| Formula | Space group | System | Functional | Remark | Result |
|---|---|---|---|---|---|
| Sb–Te glass (41 at.% Sb and 59 at.% Te) | - | - | ML-r²SCAN+D3 | a learned potential made the glass | predicted band gap Eg excluding band-tail states 0.9 eV |
| (0001)-oriented rhombohedral La7Y3Zn4Pd4 surface | R3m, no. 160 | - | ML-r2SCAN meta-GGA | - | specific surface energy 0.8 J m⁻² |
| In0.0625Al0.9375As0.6875Sb0.3125/InxAl1−xAs (x = 0.3125) heterojunction on CdS0.625Se0.375(110) | - | - | ML-HSE06 with spin–orbit coupling | this method failed a lab check | CBO (second layer − the first layer) -0.3 eV |
| ZrCuGa | Pnma | (101) surface | ML-r2SCAN meta-GGA | - | WF 3.9 eV |